Estimated by a model fitted to DFT

[ML-estimated HSE06] baddeleyite (zirconia), (C_O–Zn_Zr) defect complex: binding energy (positive if they attract) (Fermi level at the conduction band's bottom) = -0.7 eV
[ML-estimated HSE06] MgO (space group Fm-3m), Ga on Mg's site next to Nb on Mg's site: binding energy (positive if they attract) (Ga_Mg(0) + Nb_Mg(0) → Ga_Mg–Nb_Mg(0)) = 0.83 eV
[ML-HSE06] InGaZnO4 (space group P2/m), Ga on Zn's site next to Na on Zn's site, an ordered alloy: binding energy (positive if they attract) (Ga_Zn(+1) + Na_Zn(0) → Ga_Zn–Na_Zn(+1)) = 0.14 eV
[ML-HSE06] tetragonal strontium titanate, (Ca_Ti–Fe_Ti) defect complex: binding energy (positive if they attract) (Ca_Ti(0) + Fe_Ti(+1) + h⁺ → Ca_Ti–Fe_Ti(+2)) = 0.34 eV
[estimated HSE06] diamond cubic silicon (space group Fd-3m), (Au_Si–N_i) defect complex: binding energy (positive if they attract) (Au_Si(0) + N_i(0) → Au_Si–N_i(0)) = 1.46 eV
[ML-predicted HSE06] monoclinic gallium oxide, (Ca_Ga–Cr_i) defect complex: binding energy (positive if they attract) (between neutral defects) = 3.67 eV
[ML-HSE06] bixbyite indium oxide, (Ca_In–O_i) defect complex: binding energy (positive if they attract) (Fermi level at the conduction band's bottom) = 0.19 eV
[ML-predicted HSE06] monoclinic HfO2 (space group P21/c), P on Hf's site next to a vacancy of O: binding energy (positive if they attract) (Fermi level at the conduction band's bottom) = 1.64 eV
[estimated HSE06] boron nitride (BN) (space group F-43m), (H_i–Li_i) defect complex: binding energy (positive if they attract) (between neutral defects) = 3.8 eV
[surrogate HSE06] zincite (zinc oxide), (S_O–Ta_Zn) defect complex: binding energy (positive if they attract) (between neutral defects) = -0.01 eV
[ML-HSE06] 4H-silicon carbide, (P_C–Co_i) defect complex: binding energy (positive if they attract) (P_C(+1) + Co_i(0) → P_C–Co_i(+1)) = 0.11 eV
[surrogate HSE06] zinc-blende gallium phosphide (space group F-43m), (S_P–Co_i) defect complex: binding energy (positive if they attract) (S_P(+1) + Co_i(0) → S_P–Co_i(+1)) = 0.06 eV
[ML-HSE06] tetragonal germanium dioxide, (K_Ge–Mn_i) defect complex: binding energy (positive if they attract) (Fermi level at the valence band's top) = 0.85 eV
[estimated HSE06] HZO (HfZrO4) (space group Pc), (Cd_Hf–La_Zr) defect complex, ordered alloy phase: binding energy (positive if they attract) (Cd_Hf(+1) + La_Zr(+1) → Cd_Hf–La_Zr(+2)) = 0.73 eV
[ML-predicted HSE06] corundum (alumina), (Be_Al–Cu_Al) defect complex: binding energy (positive if they attract) (between neutral defects) = 0.62 eV
[estimated HSE06] alpha-quartz SiO2 (space group P3221), Ba on Si's site next to a vacancy of O: binding energy (positive if they attract) (Ba_Si(0) + v_O(0) → Ba_Si–v_O(0)) = 6.13 eV
[estimated HSE06] wurtzite aluminum nitride (space group P6_3mc), (Y_Al–Fe_i) defect complex: binding energy (positive if they attract) (Y_Al(0) + Fe_i(0) → Y_Al–Fe_i(0)) = 0.39 eV
[ML-predicted HSE06] zinc-blende gallium arsenide, (Ba_Ga–Li_i) defect complex: binding energy (positive if they attract) (Ba_Ga(0) + Li_i(+1) → Ba_Ga–Li_i(+1)) = 0.32 eV
[surrogate HSE06] wurtzite gallium nitride (space group P6_3mc), (Fe_Ga–Cu_i) defect complex: binding energy (positive if they attract) (Fermi level at mid-gap) = 0.33 eV
[ML-HSE06] zinc-blende ZnS, (As_S–V_Zn) defect complex: binding energy (positive if they attract) (As_S(-1) + v_Zn(-2) → As_S–v_Zn(-3)) = -1.07 eV
[ML-HSE06] diamond-cubic Ge (space group Fd-3m), Ba on Ge's site next to Ga on Ge's site: binding energy (positive if they attract) (between neutral defects) = 1.03 eV
[surrogate HSE06] β-silicon nitride (space group P6_3/m), (O_N–Li_i) defect complex: binding energy (positive if they attract) (between neutral defects) = 2.9 eV
[ML-estimated HSE06] zinc-blende indium phosphide, (Ti_In–Cl_i) defect complex: binding energy (positive if they attract) (Fermi level at the valence band's top) = 0.14 eV
[surrogate HSE06] rutile titanium dioxide (space group P4_2/mnm), (Nb_Ti–Ta_Ti) defect complex: binding energy (positive if they attract) (Nb_Ti(+1) + Ta_Ti(+1) → Nb_Ti–Ta_Ti(+2)) = -0.03 eV